Estimates, from a fitted model

For each compound: ML-estimated thermionic work function [eV]; ML-estimated volume modulus [GPa]; ML-estimated shear modulus G [GPa]; ML-estimated thermal conductivity [W/(m K)]
Bi1.75Sb0.25Te1.13O1.87 | 4.85 67 30 0.9
GaN3Zn3 | 4.54 160 78 8
As0.988Sb0.012 | 4.72 40 31 12
Ag2H12C3Br2N6O3 | 5.17 17 6.9 0.75
SnH5CI2.4Br0.6N2 | 4.89 10 5.5 1.1
H5I3MgN2Sn | 4.71 13 7.6 1.0
Ce0.3Tb0.7B6.2 | 3.01 170 110 45
Cr3O19Se5Sm | 5.77 55 34 2.6
Sb0.04As0.96 | 4.80 41 29 4.5
AlSe (aluminum monoselenide) | 5.36 30 18 14
La0.04Sr0.96B6 | 3.06 160 110 23